Machine-learning estimates, not calculations

{"compound": "hexagonal C(0001)/Nb5Se4(110) interface", "method": "ML-predicted r2SCAN+rVV10", "work of separation [J/m²]": 0.34}
{"compound": "Be(0001)/MnAl(001) interface", "method": "ML-predicted r2SCAN+rVV10", "work of separation [J/m²]": 3.73}